Machine-learning estimates, not calculations

With surrogate r2SCAN+rVV10, we obtain for PtSn2(111) on NiAl(110) an interfacial work of separation of 1.74 J/m2.
Calculations on InTe(111) on Co2FeSi(110) with surrogate r2SCAN+rVV10 yield an interfacial work of separation of 1.58 J/m2.
With surrogate r2SCAN+rVV10, we obtain for IrO2(100) on RbDyS2(10-14) (remark: this method failed a lab check: work of separation) an interfacial work of separation of 1.54 J/m2.
With surrogate r2SCAN+rVV10, we obtain for CdTe(100) on PtO2(110) an interfacial work of separation of 1.7 J/m2.
With surrogate r2SCAN+rVV10, we obtain for TlErS2(0001) on BaHI(001) an interfacial work of separation of 0.14 J/m2.
With surrogate r2SCAN+rVV10, we obtain for BaF2(110) on rhombohedral LaAlO3(11-20) an interfacial work of separation of 0.92 J/m2.
With surrogate r2SCAN+rVV10, we obtain for P-421m BaS3(100) on Pm-3m Mg3NF3(100) an interfacial work of separation of 0.44 J/m2.
Calculations on P2O5(100) on cubic ZrO2(110) with surrogate r2SCAN+rVV10 yield an interfacial work of separation of 0.59 J/m2.
With surrogate r2SCAN+rVV10, we obtain for Be(0001) in contact with AlF3(11−20) (rhombohedral trifluoride structure) (remark: this method failed a lab check: a work of adhesion's change between two substrates) an interfacial work of separation of 0.18 J/m2.
Calculations on hexagonal Co(0001) on CsH(110) with surrogate r2SCAN+rVV10 (remark: this method failed a lab check: work of separation) yield an interfacial work of separation of 1.13 J/m2.
With surrogate r2SCAN+rVV10, we obtain for Nb5B6(010) on NbGa3(112) an interfacial work of separation of 3.9 J/m2.
Calculations on TaC(100) on Ti3B4(001) with surrogate r2SCAN+rVV10 yield an interfacial work of separation of 4.89 J/m2.
With surrogate r2SCAN+rVV10, we obtain for V3Si(100) on TiO(20-1) an interfacial work of separation of 2.79 J/m2.
Calculations on ZnSe(110) on NaF(100) with surrogate r2SCAN+rVV10 yield an interfacial work of separation of 0.2 J/m2.
Calculations on Y2BiO2(001) on RbN3(001) with surrogate r2SCAN+rVV10 (remark: this method failed a lab check: work of separation) yield an interfacial work of separation of 0.85 J/m2.
With surrogate r2SCAN+rVV10, we obtain for Mo3Ga(110) on ZnGa2O4(110) (remark: this method failed a lab check: work of separation) an interfacial work of separation of 2.47 J/m2.
Calculations on Ir(100) on CaMoO4(101) with surrogate r2SCAN+rVV10 (remark: this method failed a lab check: work of separation) yield an interfacial work of separation of 0.93 J/m2.
Calculations on P21/c As2Se3(010) on Pnma ThSe2(101) with surrogate r2SCAN+rVV10 yield an interfacial work of separation of 0.3 J/m2.
With surrogate r2SCAN+rVV10, we obtain for Cu3Au(111) on ScB2(0001) an interfacial work of separation of 3.89 J/m2.
Calculations on P63/mmc Ru(10-10) on Pnnm CrB4(100) with surrogate r2SCAN+rVV10 yield an interfacial work of separation of 5.52 J/m2.
Calculations on TiSi2(021) (Cmcm) on RaF2(111) with surrogate r2SCAN+rVV10 (remark: this method failed a lab check: work of separation) yield an interfacial work of separation of 1.03 J/m2.
Calculations on TiO(20-1) on ZrH2(101) with surrogate r2SCAN+rVV10 yield an interfacial work of separation of 2.02 J/m2.
With surrogate r2SCAN+rVV10, we obtain for R-3m Sb(0001) on I4/mcm Ta2Ni(110) an interfacial work of separation of 2.96 J/m2.
Calculations on DyH2(111) on TaB(010) with surrogate r2SCAN+rVV10 yield an interfacial work of separation of 3.15 J/m2.